At 300 K, BaC$_2$CdO$_6$ has an ML-estimated enthalpy of formation of -2.08 eV/atom. At 300 K, Tb2AsO5 has an ML-estimated enthalpy of formation of -3.10 eV/atom.